A fitted model's guesses for possibly hypothetical materials.

melt-quenched amorphous Zr-Y-O-N (cation ratio Zr:Y = 64:36, N/(N+O) = 0.47) | ML-r2SCAN+rVV10 (remark: a learned potential made the glass) | formation energy: -2.74 eV/atom
a-Co–Si–B (72 at.% Co, 7 at.% Si and 21 at.% B) | ML-r2SCAN (remark: a learned potential made the glass) | formation energy: -0.03 eV/atom